| compound | symmetry | functional | estimated energy band gap [eV] |
|---|---|---|---|
| NaY3Al6Th4Ge6O10 | R3m | ML-HSE | 0.4 |
| Sr5(BO3)3F | Cm | ML-GW (G0W0@r2SCAN) | 7.0 |
| NH4V(HPO3)2 | Cmc21 | ML-HSE | 3.3 |
| La5K5Ge4P6Se30 | #15 | ML-HSE | 2.4 |
| Pt3Rb2S4 | #148 | ML-HSE | 2.4 |
| CuCd2AlSe4 | I-42m | ML-HSE | 1.7 |
| CoScTe | F-43m | ML-HSE | 1.5 |
| Ba3SnS4 | Cmmm | ML-HSE | 2.4 |
| CdPb2TeO6 | #14 | ML-HSE | 3.7 |
| Ba3Ge4 | Immm | ML-HSE | 0.0 |
| MnCs2At2Br4 | #139 | ML-HSE | 0.2 |
| C9H13NOS2 | P-1 | ML-HSE | 3.6 |